Estimates, from a fitted model

For each compound: ML-estimated band gap energy [eV]; ML-estimated volume modulus [GPa]; ML-estimated atomic volume Ω [Å^3]; ML-estimated formation enthalpy [eV/atom]; ML-estimated thermal conductivity [W m⁻¹ K⁻¹]
I1 P1 S1 = 2.3 13 29.2 -0.18 2.05
Pr1 Sc1 Se3 = 1.3 70 24.6 -2.05 1.23
Sn3N2 = 0.76 58 17.99 0.06 13.2
Mg0.8Zn1.2SiO4 = 6.0 130 11.71 -2.75 4.90
Ag1 Bi1 Nd2 S6 = 1.3 64 23.0 -1.31 0.66
Ag2 K2 S4 Ti1 = 2.3 28 24.6 -1.09 0.83
As3 Mg3 Na1 Zn1 = 1.5 43 22.4 -0.67 2.42
Cd0.98Al0.02O = 2.6 150 13.00 -1.37 6.7
TlYS2 (R-3m) = 2.1 49 25.7 -1.70 1.50
Br0.0035PbTe0.9965 = 0.31 41 33.2 -0.37 2.12
I1 Na1 O6 Pb2 = 3.0 48 15.75 -1.03 0.90
Bi1 Cl4 Rb1 (P21/c) = 3.5 16 30.6 -1.47 0.445
Sr2Mn0.02Fe1.98O5 = 2.0 130 13.45 -2.43 5.3
K9LaMg3Sb6 = 1.1 20 36.8 -0.66 0.79
Cd1 Cu2 Se4 Si1 = 1.9 69 22.3 -0.48 1.38
Mg0.4Zn0.6Se (F-43m) = 3.3 58 23.9 -1.11 4.43